| formula | space group | theory | remark | result |
|---|---|---|---|---|
| amorphous Ta51Al20Bi20Nb9 oxide | - | ML-r2SCAN+rVV10 | a learned potential made the glass | density ρ 6.93 g/cm^3 |
| Mg$_{2}$CdBe$_{2}$Te$_{5}$ | C2, monoclinic | ML-r2SCAN and r2SCAN+rVV10 | - | static k value 8.6 |
| Sr0.5Ca0.5TiO3/NaSbO3 on NaNbO3(001) | - | an ML model of a dielectric-dependent hybrid + SOC | this method failed a lab check | band offset CBM(NaSbO$_{3}$) − CBM(Sr$_{0.5}$Ca$_{0.5}$TiO$_{3}$) -1.25 eV |
| single-layer SnSe/TiN(110) | - | ML-r2SCAN+rVV10 with HSE06 band edges | this method failed a lab check | Schottky barrier to the conduction band 0.80 eV |
| film of Ni(111) on LaAlO$_{3}$(10$\bar{1}$4) (rhombohedral perovskite structure) | - | ML-r2SCAN+rVV10 with HSE06 band edges | - | Schottky barrier to the conduction band 1.67 eV |
| amorphous Si$_{0.54}$Y$_{0.41}$Sr$_{0.05}$O$_{1.745}$ | - | ML-r²SCAN | a learned potential made the glass | estimated bandgap energy with band tails included 4.64 eV |
| Si(100) contacted by TiNi$_{2}$Ga | - | ML-r²SCAN | - | areal energy density of the interface 0.44 J m⁻² |
| ZnO(000$\bar{1}$) contacted by Ta$_{2}$Ni | - | ML-r²SCAN | - | areal energy density of the interface -1.81 J m⁻² |